* Ca₂TaP₃O₁₂ in Fddd: ML-r²SCAN electron effective mass 4.2 m_e
* SiScAlON glass (14.7 at.% Si, 14.7 at.% Sc, 12.6 at.% Al, 32.4 at.% O and 25.5 at.% N): ML-r²SCAN (remark: a learned potential made the glass) static dielectric constant 12.5